Throughout this document, values are a machine-learned model's estimates of what the named functional would produce, not calculations or measurements. Some random noise has been added.

The association energy (neutral defects, isolated defects minus complex) that ML-estimated HSE06 assigns to a nearest-neighbor $\mathrm{Pt_{i}}$–$\mathrm{Br_{O}}$ pair in magnesium oxide (MgO) (Fm-3m, no. 225) is 0.8 eV.
Checked the ML-estimated HSE06 pair binding energy (energy cost of separating the pair) for neutral defects for S on Se's site next to interstitial C in zinc-blende ZnSe (F-43m) and got 0.7 eV.
Density functional theory with ML-estimated HSE06 puts the pair binding energy (isolated defects minus complex) for neutral pair from neutral constituents for a complex of an arsenic substitutional and a chromium substitutional (AsGe–CrGe) in α-Ge at 1.5 eV.
When the (Y_{Si} + Cr_{i}) complex in zinc blende Si0.5Ge0.5 (ordered alloy structure) is treated with ML-estimated HSE06, the pairing energy (> 0 is attractive) for neutral pair from neutral constituents is 1.80 eV.
For a vacant site bordered by three P and one S in substitutional positions in Ge (germanium) (remark: all defects neutral), we find the ML-estimated HSE06 total cluster binding energy to be 7.2 eV.
As for a substitutional Sn atom located at the Si(100)/RhBi (relaxed from COD 9008914) boundary (remark: an idealized interface), the energy of segregation (dopant at the optimal interface site minus dopant in the semiconductor) with ML-estimated r2SCAN comes out at -0.17 eV.
The relaxed interfacial work of separation obtained with ML-estimated r2SCAN for a layer of Cr(110) on a substrate of TiSi-terminated Mn5Si3-structured Ti5Si3(10-11) with 12.3 atoms/nm² of Mn sandwiched between them (remark: not checked against measurements) is 4.4 J/m2.
In the case of the In_Si substitutional defect at the plane of contact between MnSi and SiGe(100) (remark: an idealized interface), the interface segregation energy (lowest-energy interface site minus semiconductor bulk site) from ML-estimated r2SCAN is -0.8 eV.
[ML-estimated r2SCAN] The interface segregation energy (lowest-energy interface site minus semiconductor bulk site) for one Nb atom in an interstitial position in the interfacial region of Ni3Ge/Si(100) (remark: an idealized interface) is -2.3 eV.
As for a carbon–copper defect pair (C<sub>O</sub>–Cu<sub>i</sub>) in monoclinic hafnium oxide, the E<sub>bind</sub> (neutral pair from neutral constituents, positive if bound) with ML-estimated HSE06 comes out at 4.4 eV.
What does ML-estimated r2SCAN+rVV10 give for the relaxed work of separation (cost per unit area of detaching the film, with the impurity on the more favourable face) of TiO2(110) (rutile type) coated with Cu(111), with an amount of C equivalent to 1/4 ML at the boundary (remark: this method failed a lab check: a work of adhesion's change between two substrates)? 1.4 J/m2.
Estimated E_b for neutral pair from neutral constituents (isolated defects minus complex) for the Sc–vacancy complex (Sc_i–V_P) in indium monophosphide (ML-estimated HSE06): about 1.6 eV.
Note that the ML-estimated r2SCAN+rVV10 interfacial work of separation (both surfaces relaxed, impurity retained by the one that binds it more strongly) for the Ni(001)/SrO-terminated cubic perovskite-structured SrTiO3(001) stack with an amount of Cl equivalent to 0.62 ML between the layers (remark: this method failed a lab check: a work of adhesion's change between two substrates) is 0.8 J/m2.
We report the ML-estimated r2SCAN relaxed work of separation (cost per unit area of detaching the film, with the impurity on the more favourable face) for a layer of Re(0001) on a substrate of tugarinovite-structured MoO2(010) with 13.7 atoms of H per square nanometre sandwiched between them (remark: not checked against measurements) as 0.2 J/m2.
The ML-estimated HSE06 number for the binding energy (positive if they attract) (between neutral defects) of N on C's site next to Ta on Si's site in 3C-SiC (F-43m) is about 1.11 eV.
Going by ML-estimated HSE06, the E_b (positive means attraction) for neutral defects for interstitial N complexed with interstitial Ta in diamond cubic Si should be about 1.9 eV.
